Cs3RbAg2H6 [P-3m1] was studied in ML-r²SCAN + SOC, where its conduction spin splitting equals 0 meV.
Within ML-r²SCAN+rVV10, Rb2Li2Cu3As6O20 [P-1] is found to have a largest atomic moment of 0.7 μB.
In4CBi2N [P-3m1] was studied in ML-DFT (r2SCAN), where its resistivity times mean free path along best axis equals 15 ×10⁻¹⁶ Ω m².
CaNi3O5 [P21/m] was studied in ML-r²SCAN+U, where its longitudinal sound speed equals 6.9 km/s.